Estimates, from a fitted model

For each compound: ML-estimated shear modulus [GPa]; ML-estimated volume per atom [Å³ per atom]
NiSiF6 [R-3]: 43.7 11.08
Co2S3O8: 22.5 13.09
KCuGe2O6: 27.9 13.96
Nb2O0.2S0.8C: 101 13.35
Ti2AlC0.7N0.3: 118 13.58
Bi2EuMnO6: 47.1 13.84
ScB3: 149 9.61
SnTe2: 14.3 31.5